Machine-learning estimates, not calculations

* Pm-3m YZn(100) on a Fd-3m Bi2Ru2O7(100) substrate: ML-estimated r2SCAN+rVV10 work per unit area to separate the interface into two free surfaces 6.45 J/m^2
* P4/mmm FePt(001) on an I-42m Cu2CdSiTe4(001) substrate: ML-estimated r2SCAN+rVV10 (remark: this method failed a lab check: work of separation) work per unit area to separate the interface into two free surfaces 2.4 J/m^2
* C2/m TaAs2(20-1) on a R-3m YOF(0001) substrate: ML-estimated r2SCAN+rVV10 (remark: this method failed a lab check: work of separation) work per unit area to separate the interface into two free surfaces 0.33 J/m^2
* R-3 ZnGeO3(0001) on a Fm-3m Li2Se(111) substrate: ML-estimated r2SCAN+rVV10 work per unit area to separate the interface into two free surfaces 1.22 J/m^2
* P4/nmm HfSiS(001) on a Pm-3m Na3OCl(110) substrate: ML-estimated r2SCAN+rVV10 (remark: this method failed a lab check: work of separation) work per unit area to separate the interface into two free surfaces 0.33 J/m^2
* Fm-3m ScSb(100) on R-3m TlBiS2(0001): ML-estimated r2SCAN+rVV10 (remark: this method failed a lab check: work of separation) work per unit area to separate the interface into two free surfaces 0.37 J/m^2
* Pm-3m ZrRu(111) on an I-42d CuGaSe2(110) substrate: ML-estimated r2SCAN+rVV10 (remark: this method failed a lab check: work of separation) work per unit area to separate the interface into two free surfaces 2.63 J/m^2
* polar orthorhombic hafnia-structured ZrO2(210) with a Pt(001) overlayer: ML-estimated r2SCAN+rVV10 (remark: this method failed a lab check: a work of adhesion's change between two substrates) reversible work per unit area to separate the interface into two free surfaces 1.73 J/m^2
* Fm-3m SrCl2(111) on P3121 GaAsO4(0001): ML-estimated r2SCAN+rVV10 work per unit area to separate the interface into two free surfaces 0.99 J/m^2
* Pm-3m LuPd(100) on a P213 PtAl(110) substrate: ML-estimated r2SCAN+rVV10 work per unit area to separate the interface into two free surfaces 4.04 J/m^2
* Fm-3m SnF3(110) on an I4/mmm La2O2Te(103) substrate: ML-estimated r2SCAN+rVV10 work per unit area to separate the interface into two free surfaces 0.67 J/m^2
* Fd-3m MgCu2(110) on a Fm-3m LaBi(100) substrate: ML-estimated r2SCAN+rVV10 work per unit area to separate the interface into two free surfaces 1.59 J/m^2
* Pnma PtSi(011) on a Pnma TaVO5(100) substrate: ML-estimated r2SCAN+rVV10 (remark: this method failed a lab check: work of separation) work per unit area to separate the interface into two free surfaces 1.06 J/m^2
* Fm-3m Cs2ZrCl6(110) on a Fddd Sc2S3(001) substrate: ML-estimated r2SCAN+rVV10 work per unit area to separate the interface into two free surfaces 0.42 J/m^2
* Pnma Ni3B(001) on an I4/mcm Mo5Si3(100) substrate: ML-estimated r2SCAN+rVV10 work per unit area to separate the interface into two free surfaces 5.09 J/m^2
* Pm-3m YbPd(110) on P4132 Ta3Al2C(110): ML-estimated r2SCAN+rVV10 work per unit area to separate the interface into two free surfaces 3.04 J/m^2
* Fm-3m NdTe(100) on Cmmm Ta5B6(010): ML-estimated r2SCAN+rVV10 work per unit area to separate the interface into two free surfaces 2.44 J/m^2
* I4/mmm CaO2(001) on a R-3m KErS2(10-14) substrate: ML-estimated r2SCAN+rVV10 work per unit area to separate the interface into two free surfaces 0.62 J/m^2
* R-3m CsICl2(01-12) on a P63/mmc YCuO2(11-20) substrate: ML-estimated r2SCAN+rVV10 work per unit area to separate the interface into two free surfaces 0.6 J/m^2
* Fd-3m ZrW2(110) on Cmcm HfSi2(010): ML-estimated r2SCAN+rVV10 work per unit area to separate the interface into two free surfaces 4.61 J/m^2
* Fm-3m Ag(110) on a R-3m NaScO2(10-11) substrate: ML-estimated r2SCAN+rVV10 (remark: this method failed a lab check: work of separation) work per unit area to separate the interface into two free surfaces 0.82 J/m^2
* Im-3m V(110) on an Im-3m Mo(110) substrate: ML-estimated r2SCAN+rVV10 work per unit area to separate the interface into two free surfaces 5.63 J/m^2
* Pm-3m Ba3SnO(111) on a P4/mbm Hf3Ge2(110) substrate: ML-estimated r2SCAN+rVV10 work per unit area to separate the interface into two free surfaces 2.19 J/m^2
* Fm-3m ThGe(100) on a Cmcm TiSi2(001) substrate: ML-estimated r2SCAN+rVV10 work per unit area to separate the interface into two free surfaces 1.9 J/m^2